Estimated by a model fitted to DFT

monoclinic ZrO2, C in place of one Zr atom next to Ti on the Zr site
functional: ML-estimated HSE06
complex binding energy with E_F at the conduction band's bottom: -0.31 eV

h-BN (space group P63/mmc), complex of substitutional Ca on the B sublattice and a Na_i interstitial
functional: estimated HSE06
remark: shallow levels aren't counted
+1/0 transition level relative to the CBM (downward): 4.37 eV

HfO2 (space group Pca21), Cd_Hf-Cd_Hf complex
functional: ML-predicted HSE06
remark: shallow levels aren't counted
thermodynamic charge transition level (0/-1) from the valence band: 1.12 eV

HfZrO4 (space group Pc), complex of P substituting for Hf and interstitial Co, an ordered alloy
functional: ML-estimated HSE06
remark: shallow levels aren't counted
transition level for -3/-4 relative to the VBM: 5.22 eV

ZnO, diffusing Mo interstitials [0], wurtzite
functional: estimated r2SCAN
rate-limiting migration barrier: 1.29 eV

BeO (space group P63mc), Ti_Be-V_Be pair in charge state 0, wurtzite
functional: estimated HSE06
migration enthalpy: 2.38 eV

4H-SiC, W on interstitial sites with charge +1
functional: ML-estimated r2SCAN
energy barrier for diffusion (excluding formation): 2.04 eV

MgO (space group Fm-3m), Nb-on-Mg substitution immediately neighbouring a single Zn atom replacing Mg
functional: surrogate HSE06
complex binding energy for total charge -1: 0.57 eV

quartz-type GeO2, one Ag atom in place of a host Ge atom and the Al-on-Ge substitution on neighbouring sites
functional: estimated HSE06
binding energy (positive if they attract) (between neutral defects): 1.24 eV

zinc-blende GaAs (space group F-43m), substitutional Ba on the Ga site next to substitutional Al on the Ga site
functional: ML-predicted HSE06
binding energy of the pair in charge state 0: 0.18 eV

alpha-Al2O3 (space group R-3c), V_Al-Fe_i pair
functional: estimated HSE06
remark: shallow levels aren't counted
+2/+1 transition level relative to the CBM (downward): 6.91 eV

diamond cubic Si (space group Fd-3m), complex of phosphorus on the silicon site and an extra, interstitial hydrogen atom
functional: surrogate HSE06
binding energy (Fermi level at mid-gap): 0.5 eV

wurtzite AlN, vacant N site paired with the Sr_Al substitutional defect at nearest-neighbour distance
functional: ML-predicted HSE06
binding energy for all-neutral constituents: 5.21 eV

beta-Si3N4, substitutional Nb on the Si sublattice next to an O_N substitution
functional: ML-estimated HSE06
remark: shallow levels aren't counted
-2/-3 ionization level above the VBM: 5.47 eV

bixbyite In2O3 (space group Ia-3), La on In's site next to N on O's site
functional: ML-HSE06
binding energy with the Fermi level at the host's own trapped hole's level: -0.37 eV

GaSb (space group F-43m), W_Ga + V_Ga complex in charge state +2, zinc-blende
functional: estimated r2SCAN
diffusion barrier: 1.9 eV

rutile SnO2 (space group P42/mnm), Br_O-Si_Sn complex
functional: ML-predicted HSE06
energy lowering upon pairing, Br_O(+1) + Si_Sn(0) → Br_O–Si_Sn(+1): 0.61 eV

anatase TiO2, single Ni interstitial as a nearest neighbour of one Na atom in place of a host Ti atom
functional: surrogate HSE06
remark: shallow levels aren't counted
transition level below conduction band (-2/-3): 0.18 eV

zinc-blende InP, first-neighbour pair formed by a vacancy left by a missing In atom and the Na interstitial
functional: estimated HSE06
remark: shallow levels aren't counted
location of ε(+1/0) above the valence band edge: 0.19 eV

fluorite CeO2, nearest-neighbour pair of Zn occupying one Ce site and substitutional P on the Ce site
functional: ML-estimated HSE06
remark: shallow levels aren't counted
thermodynamic -1/-3 level above the valence band: 3.22 eV

AlAs (space group F-43m), Si on the Al site paired with a Al vacancy with charge -2, zinc-blende
functional: surrogate r2SCAN
energy barrier for diffusion (excluding formation): 2.35 eV

zinc-blende ZnSe, diffusing Au interstitials in the +1 charge state
functional: ML-HSE06
long-range migration barrier: 0.49 eV

β-Ga2O3 (space group C2/m), Li at an interstitial site with Ti substituting for Ga as its nearest neighbour
functional: ML-HSE06
binding energy evaluated at the host's own trapped hole's level: -0.38 eV

crystalline InGaZnO4, with Ga and Zn ordered in rows, Cr_i defect next to the Zn-on-In substitution
functional: ML-predicted HSE06
fixed-charge binding energy for Zn_In(0) + Cr_i(+3) → Zn_In–Cr_i(+3): 1.88 eV

orthorhombic Si2N2O, first-neighbour pair formed by F at an interstitial site and one Ta atom in place of a host Si atom
functional: ML-estimated HSE06
neutral binding energy: 4.97 eV

hafnon, HfSiO4, interstitially diffusing Mo, q = 0
functional: ML-r2SCAN
hopping barrier for long-range diffusion: 0.96 eV

diamond-cubic Ge, Bi_Ge substitutional defect with an interstitial Li atom as its nearest neighbour
functional: ML-predicted HSE06
binding energy of the 0 complex: 0.06 eV

cubic BAs, Ni atom at an interstitial site beside N at an As site
functional: surrogate HSE06
energy released by the reaction N_As(0) + Ni_i(0) → N_As–Ni_i(0): 0.47 eV

wurtzite GaN (space group P63mc), Te substituting for N and C occupying one N site on neighbouring sites
functional: estimated HSE06
remark: shallow levels aren't counted
ε(+1/0) referenced to the valence band edge: 0.97 eV

CdTe (space group F-43m), +2 state of the interstitial Pd atom, zinc-blende
functional: ML-estimated r2SCAN
energy barrier for diffusion (excluding formation): 0.57 eV